Estimated by a model fitted to DFT

Pm-3m FeRh(111) on Pm-3m SrMg(100)
functional: ML-estimated r2SCAN+rVV10
work of separation: 3.17 J/m²

P6_3/mmc Tm(10-11)/P-6m2 MoC(10-11) interface
functional: ML-estimated r2SCAN+rVV10
work of separation: 3.65 J/m²

I-42d ZnSnSb2(101)/I4_1/amd TbVO4(100) interface
functional: ML-estimated r2SCAN+rVV10
work of separation: 0.6 J/m²

Pd(001) coating on Sc-terminated ScB2(0001)
functional: ML-estimated r2SCAN+rVV10
remark: this method has passed no lab check, and failed one on pairs that react
work of separation: 5.24 J/m²

P6_3/mmc LiNbO2(0001)/R-3m YOF(0001) interface
functional: ML-estimated r2SCAN+rVV10
work of separation: 0.6 J/m²

Cmcm ScGe(001)/Pm-3n Nb3Te(110) interface
functional: ML-estimated r2SCAN+rVV10
work of separation: 3.36 J/m²

Im-3m W(110)/P4_2/mmc PtS(101) interface
functional: ML-estimated r2SCAN+rVV10
remark: this method failed a lab check: work of separation
work of separation: 3.18 J/m²

Fm-3m Pd(110)/P4/nmm CuMnAs(001) interface
functional: ML-estimated r2SCAN+rVV10
work of separation: 3.93 J/m²

Ag(001) coating on Si-terminated RuSi(111)
functional: ML-estimated r2SCAN+rVV10
remark: this method has passed no lab check, and failed one on pairs that react
work of separation: 2.33 J/m²

Pnma CuSbS2(100)/Fm-3m LiCl(100) interface
functional: ML-estimated r2SCAN+rVV10
work of separation: 0.27 J/m²

Ir(111) on HfO2(001) (baddeleyite structure)
functional: ML-estimated r2SCAN+rVV10
remark: this method failed a lab check: a work of adhesion's change between two substrates
work of separation: 1.48 J/m²

P6_3/mmc Hf(0001)/I4_1/amd TiO2(112) interface
functional: ML-estimated r2SCAN+rVV10
remark: this method failed a lab check: work of separation
work of separation: 3.09 J/m²

I4/mmm NbGa3(112) on Pbam Ru5Si3(010)
functional: ML-estimated r2SCAN+rVV10
work of separation: 3.62 J/m²

I4/mmm Ba2SnO4(001)/Fm-3m SrF2(111) interface
functional: ML-estimated r2SCAN+rVV10
work of separation: 0.34 J/m²

Fm-3m Ag(100)/P4_32_12 ZnP2(001) interface
functional: ML-estimated r2SCAN+rVV10
remark: this method failed a lab check: work of separation
work of separation: 1.15 J/m²

Pnma PbCl2(100)/Cmce KO(010) interface
functional: ML-estimated r2SCAN+rVV10
work of separation: 0.27 J/m²

P6/mmm SrPd5(0001)/P4/nmm SmSF(001) interface
functional: ML-estimated r2SCAN+rVV10
remark: this method failed a lab check: work of separation
work of separation: 1.66 J/m²

Pm-3m MgAu(100) on P-6m2 LiPd(10-10)
functional: ML-estimated r2SCAN+rVV10
work of separation: 2.76 J/m²

Fm-3m LaMg3(100)/P6_3/mmc Tc(10-10) interface
functional: ML-estimated r2SCAN+rVV10
work of separation: 2.85 J/m²

Pnma PdGe(101)/P4/nbm BaAl2Te4(100) interface
functional: ML-estimated r2SCAN+rVV10
remark: this method failed a lab check: work of separation
work of separation: 0.71 J/m²

I4mm Pb2ZrTiO6(110) [perovskite (100)]/F-43m BeTe(110) interface
functional: ML-estimated r2SCAN+rVV10
work of separation: 0.57 J/m²

F-43m InAs(111)A/Fd-3m C(111) interface
functional: ML-estimated r2SCAN+rVV10
work of separation: 2.78 J/m²

Fm-3m Au(100) on Pnma ZrGe(010)
functional: ML-estimated r2SCAN+rVV10
work of separation: 2.73 J/m²

R-3c Zr3O(0001)/Pnma GeS(100) interface
functional: ML-estimated r2SCAN+rVV10
remark: this method failed a lab check: work of separation
work of separation: 2.97 J/m²

P4_2/mnm Ti2N(210)/C2/m CoGe(001) interface
functional: ML-estimated r2SCAN+rVV10
work of separation: 4.32 J/m²

P42/nmc HgI2(001) on P-3m1 PtS2(0001)
functional: ML-estimated r2SCAN+rVV10
work of separation: 0.24 J/m²

Fm-3m Ag(111) on C2/c ZnSiO3(100)
functional: ML-estimated r2SCAN+rVV10
remark: this method failed a lab check: work of separation
work of separation: 1.01 J/m²

Pm-3m LaPd3(111)/Fm-3m K2Te(111) interface
functional: ML-estimated r2SCAN+rVV10
remark: this method failed a lab check: work of separation
work of separation: 0.86 J/m²

Rh(111) coating on KBr(110)
functional: ML-estimated r2SCAN+rVV10
remark: this method failed a lab check: a work of adhesion's change between two substrates
work of separation: 0.58 J/m²

Sr(111) coating on Y-terminated YB2(11−21)
functional: ML-estimated r2SCAN+rVV10
remark: this method has passed no lab check, and failed one on pairs that react
work of separation: 1.1 J/m²

P6_3/mcm Zr5Al3C(10-10)/Pm-3m YPt3(110) interface
functional: ML-estimated r2SCAN+rVV10
work of separation: 4.81 J/m²

P4/mmm CuAu(110)/Fm-3m K2SnCl6(110) interface
functional: ML-estimated r2SCAN+rVV10
remark: this method failed a lab check: work of separation
work of separation: 0.38 J/m²